Estimates from a network trained on simulations for known or invented materials

Formula; Symmetry; Theory; Frequency ω of the strongest infrared-active mode [1/cm]
Co2MoF9; P-3m1; ML-r2SCAN+U and HSE06; 545
TiSiSn2O8; P21/c; ML-r²SCAN; 480
Ba4SiSn3S12; Pmm2; ML-r²SCAN; 420
CsTb2YTi2O11; P2/c; ML-r²SCAN; 499
Bi2Al4Y2Se9O3; P21/c; ML-r²SCAN; 620
KSr2IO6; Fm-3m; ML-r²SCAN; 623
Sc2NbRbO6; Cc; ML-r²SCAN; 407
CeBi3Te3S3; R-3; ML-r2SCAN+rVV10 and r2SCAN; 120
CdGdCsSe3; Cmcm; ML-r2SCAN+rVV10 and HSE06; 120
CsCo(SeO3)Br2; P-6m2; ML-r2SCAN+rVV10 and r2SCAN; 732
In3Mg2La9CaS21; I-4m2; ML-r²SCAN; 187
Ca4O3S; I-43m; ML-r2SCAN+rVV10 and r2SCAN; 314